rubidium lithium cerium fluoride (Rb₂LiCeF₆) (Fm-3m) by ML-r2SCAN+U → ΔE to next CB (same spin) 0.00 eV
CaNi₂(AsO₄)₂ (C2/c) by ML-r2SCAN+U → ΔE to next CB (same spin) 0.32 eV